Values estimated by a neural network for known or invented materials (not first-principles results):

formula & space group & case & functional & remark & result \\
\hline
Mg$_{0.5}$Cd$_{0.5}$Te/InSb, coherently strained to (001)-oriented CdTe & - & - & ML-HSE06 with spin–orbit coupling & this method failed a lab check & valence band offset (Cd$_{0.5}$Mg$_{0.5}$Te relative to InSb) -1.0 eV \\
Bi & I41/amd & dilute Ta solute & ML-r²SCAN & - & ΔH$_{sol}$ (elemental solute reference) 2.5 eV \\